Estimated by a model fitted to DFT

[ML-r2SCAN+rVV10] VRh₃(110) [Pm3̄m] deposited on In₂Si₂O₇(110) [C2/m] (remark: this method failed a lab check: work of separation): W_sep = 2.14 J/m²
[ML-r2SCAN+rVV10] W(110) [Pm3̄n] deposited on KBiS₂(101̄4) [R3̄m] (remark: this method failed a lab check: work of separation): W_sep = 2.96 J/m²
[ML-r2SCAN+rVV10] NiB(110) [Cmcm] deposited on AlAs(100) [F4̄3m] (remark: this method failed a lab check: work of separation): W_sep = 2.23 J/m²
[ML-r2SCAN+rVV10] Ir(111) [Fm3̄m] deposited on KLaS₂(101̄4) [R3̄m] (remark: this method failed a lab check: work of separation): W_sep = 1.45 J/m²
[ML-r2SCAN+rVV10] Mg₂NF(101) [I4₁/amd] deposited on AlAs(110) [F4̄3m]: W_sep = 1.42 J/m²
[ML-r2SCAN+rVV10] La(111) in contact with B-terminated ScB₂(112̄1) (remark: this method has passed no lab check, and failed one on pairs that react): W_sep = 3.59 J/m²
[ML-r2SCAN+rVV10] FeAl₆(100) [Cmcm] deposited on HfO₂(101) [P4₂/nmc] (remark: this method failed a lab check: work of separation): W_sep = 1.38 J/m²
[ML-r2SCAN+rVV10] Pd₇Se₄(100) [P2₁2₁2] deposited on Ca₄Bi₂O(001) [I4/mmm] (remark: this method failed a lab check: work of separation): W_sep = 1.58 J/m²